However they are worded, all statements below give machine-learned estimates of the named method's results, not calculations or measurements. Some random noise has been added.

The ML-HSE06 functional places the binding energy (positive if they attract) (between neutral defects) for the complex formed by Co substituting for Ge and O in an interstitial position in zincblende Si0.5Ge0.5 (modeled as an ordered alloy) at 0.7 eV.
The ML-HSE06 prediction for the binding energy E_b for neutral pair from neutral constituents (isolated defects minus complex) of Mg on Si's site next to interstitial Li in diamond cubic Si (Fd-3m) is 1.5 eV.
This section concerns a vacancy with four Se on neighbouring lattice sites in diamond cubic Si (Fd-3m, No. 227) with a single Pt interstitial attached (remark: all defects neutral), whose incremental interstitial binding energy in ML-HSE06 is 1.02 eV.
Our ML-HSE06 estimate of the total binding energy for the vacancy-centred Se2Sb2V cluster in diamond cubic Si (Fd-3m) (remark: all defects neutral) is about 8.7 eV.
Our ML-HSE06 estimate of the pair binding energy (> 0 is attractive) for neutral defects for a Li–Cd defect pair (Li_Si–Cd_Si) in diamond cubic Si (Fd-3m) is 1.64 eV.
In the case of the zinc–zirconium complex (Zn(i)–Zr(i)) in zinc-blende Si0.5Ge0.5 (compositionally ordered alloy), the binding energy Eb for neutral pair from neutral constituents (positive if bound) from ML-HSE06 is about 1.1 eV.
Modelling a single Zr interstitial trapped by a dopant-vacancy complex of composition Sn3V in α-Ge (remark: all defects neutral) with ML-HSE06, one finds that the interstitial trapping energy is about 2.26 eV.
Property: total complex binding energy (summed formation energies of the neutral constituents minus that of the neutral cluster); system: a complex of one vacancy and three P on adjoining lattice sites in elemental silicon (Si); ML-HSE06 value: about 5.1 eV.
System: a vacancy whose nearest neighbours include one Al and one Ge in silicon-I (remark: all defects neutral); functional: ML-HSE06; total binding energy: about 2.2 eV.
For the E_bind (neutral defects, > 0 is attractive) for As_Si–Te_Si in diamond cubic silicon (Fd-3m), the ML-HSE06 value is about 0.4 eV.
When interstitial Mo next to interstitial N in diamond-cubic Ge (Fd-3m) is treated with ML-HSE06, the pair binding energy (neutral defects, isolated defects minus complex) is 1.87 eV.
With ML-HSE06, the neutral-interstitial binding energy for one Hf atom in an interstitial position attached to a vacant site bordered by four P in substitutional positions in diamond-cubic Ge (Fd-3m) is 2.9 eV.
